Values estimated by a neural network for materials that may not exist.

* a-SiO₂/a-HfO₂ (oxide layer: 75% Pm + 25% Ga): ML-r2SCAN (remark: a learned potential made the glass; this method failed a lab check; the HfO2 is largely crystalline) Vth change -0.44 V
* a-SiO₂/a-HfO₂ (oxide layer: 75% In + 25% Ce): ML-r2SCAN (remark: a learned potential made the glass; this method failed a lab check; the HfO2 is largely crystalline) Vth change -0.24 V
* a-SiO₂/a-HfO₂ (oxide layer: 75% Sn + 25% Ta): ML-r2SCAN (remark: a learned potential made the glass; this method failed a lab check; the HfO2 is largely crystalline) Vth change -0.09 V
* amorphous SiO2/HfO2 with an oxide layer of 50% Po and 50% Ta: ML-r2SCAN (remark: a learned potential made the glass; this method failed a lab check; the HfO2 is largely crystalline) Vth change -0.80 V
* amorphous SiO2/HfO2 with an oxide layer of 75% Be and 25% Tb: ML-r2SCAN (remark: a learned potential made the glass; this method failed a lab check; the HfO2 is largely crystalline) Vth change -0.09 V
* a-SiO₂/a-HfO₂ (oxide layer: 75% Sn + 25% Cs): ML-r2SCAN (remark: a learned potential made the glass; this method failed a lab check; the HfO2 is largely crystalline) Vth change -0.56 V
* amorphous SiO2/HfO2 with an oxide layer of 50% Po and 50% Ra: ML-r2SCAN (remark: a learned potential made the glass; this method failed a lab check; the HfO2 is largely crystalline) Vth change -1.32 V
* amorphous SiO₂/HfO₂ gate stack with ZrO_x dipole layer: ML-r2SCAN (remark: a learned potential made the glass; this method failed a lab check; the HfO2 is largely crystalline) Vth change -0.09 V
* a-SiO₂/a-HfO₂ (oxide layer: 75% Sr + 25% Tc): ML-r2SCAN (remark: a learned potential made the glass; this method failed a lab check; the HfO2 is largely crystalline) Vth change -0.87 V
* a-SiO₂/a-HfO₂ (oxide layer: 75% Sm + 25% Tl): ML-r2SCAN (remark: a learned potential made the glass; this method failed a lab check; the HfO2 is largely crystalline) Vth change -0.67 V
* amorphous SiO2/HfO2 with an oxide layer of 75% Te and 25% La: ML-r2SCAN (remark: a learned potential made the glass; this method failed a lab check; the HfO2 is largely crystalline) Vth change -0.73 V
* a-SiO₂/a-HfO₂ (oxide layer: 75% Ho + 25% Pm): ML-r2SCAN (remark: a learned potential made the glass; this method failed a lab check; the HfO2 is largely crystalline) Vth change -0.40 V